Estimates, from a fitted model

For each compound: ML-estimated band gap [eV]; ML-estimated average atomic volume [Å³]
Sn₂SbS₁.₆Se₀.₄I₃ is 1.6, 33
ZnSe₀.₈₇O₀.₁₃ is 2.3, 21
CrAl₀.₈BiGa₀.₂S₆ is 1.2, 22
ZnEuGeSe₄ is 2.2, 26
PbIn₂MgS₅ is 1.9, 22
Ba2TiO3F2 is 3.5, 16.1
HgEuGeS₄ is 2.3, 24
KSr2Nb3O10 is 3.4, 14.2
Sn₀.₀₂₉₉Ge₀.₉₆₇₁Se is 1.1, 23
SrINO2 is 3.5, 20
SnAg₂ZnTe₄ is 0.78, 31
Cd0.97Cu0.03Te is 1.5, 33
ZnBiScO₄ is 3.0, 13.5
GaErS₃ is 2.8, 22
HgCu₂Tl₄Se₅ is 0.70, 26
La0.98Al0.8Fe0.2O3 is 3.1, 11.3